Properties predicted by machine learning

1. junction between BaHfxGe1−xO3 (x = 0.75) and AgTaO3 on a (001) SrTiO3 substrate: an ML model of a dielectric-dependent hybrid+SOC (remark: this method failed a lab check) conduction-band offset (second layer minus the first layer) -1.94 eV
2. triclinic Hf12In6MoPb2O38 (P-1): ML-DFT-HSE06 estimated band gap 2.33 eV